Properties predicted by machine learning for real and hypothetical materials (not first-principles results)

Within ML-r2SCAN meta-GGA, a neutral Zr vacancy (VZr) in Ca6Zr7Ag7Pt12Au (#82) (Zr-rich) is found to have an E_form of 2.8 eV. A neutral Sn vacancy (VSn) in LiAgSn2F10·2H2O (#1) (Sn-rich) was studied in ML-r2SCAN meta-GGA, where its E_form equals 7.5 eV. Within ML-r²SCAN+rVV10, a neutral Co vacancy (VCo) in CoZn2GaTe4 (#121) (Co-rich) is found to have an E_form of 0.6 eV. A neutral Ba vacancy (VBa) in Ba5NiAg (#15) (Ba-rich) was studied in ML-r2SCAN meta-GGA, where its E_form equals 1.0 eV.